# Properties predicted by machine learning for materials that may not exist (not calculations)

monoclinic BPd5 [P2/m] | ML-r²SCAN | bulk over shear modulus: 3.83
triclinic BPTeSe3 [P-1] | ML-r2SCAN+rVV10 | bulk over shear modulus: 1.68
monoclinic MgSiO3 [C2/c] | ML-r2SCAN+U | bulk over shear modulus: 1.58
tetragonal InPd7Si2 [I4/mmm] | ML-r²SCAN | bulk over shear modulus: 3.01
orthorhombic Ni5Ru6Fe [Immm] | ML-r²SCAN | bulk over shear modulus: 2.10
tetragonal RhCo2HoB [P4/mmm] | ML-r²SCAN | bulk over shear modulus: 1.97
LuSAG (Al3Sc2Lu3O12) | ML-r²SCAN | bulk over shear modulus: 1.87
monoclinic MnMg3Te4 [P2/c] | ML-r²SCAN | bulk over shear modulus: 1.67
monoclinic NbTi5C5 [C2/m] | ML-r²SCAN | bulk over shear modulus: 1.41
Ba4MgCu3 [Pmm2] | ML-r²SCAN | bulk over shear modulus: 2.36
tetragonal Ag4La3Ti [P4/mmm] | ML-r²SCAN | bulk over shear modulus: 3.53
trigonal VTi2Ba3O8 [P-3m1] | ML-r2SCAN+U | bulk over shear modulus: 1.97
Zr2SiP [P21/m] | ML-r²SCAN | bulk over shear modulus: 1.62
cubic InCu2Sc [Fm-3m] | ML-r²SCAN | bulk over shear modulus: 2.09
MgZr6Nb4 [Imm2] | ML-r²SCAN | bulk over shear modulus: 3.76
hexagonal Ni2Ir3Sr [P6/mmm] | ML-r²SCAN | bulk over shear modulus: 2.34